Output of a DFT surrogate:

We ran ML-r²SCAN+rVV10 on Br12CdFrRbRh2Sn [Cmm2] (remark: without LO-TO splitting) and found that its highest-frequency Γ mode without LO–TO splitting is 253 1/cm. When K2GdF5 (potassium gadolinium fluoride) [Pnma] is calculated with ML-r²SCAN (remark: without LO-TO splitting), the highest-frequency Γ mode without LO–TO splitting is 441 1/cm. When CsHf2Sc3As4O17 [P-1] is calculated with ML-r²SCAN (remark: without LO-TO splitting), the highest-frequency Γ mode without LO–TO splitting is 925 1/cm. We ran ML-r²SCAN on NbCoN (niobium cobalt nitride) [Fmmm] (remark: without LO-TO splitting) and found that its highest-frequency Γ mode without LO–TO splitting is 664 1/cm.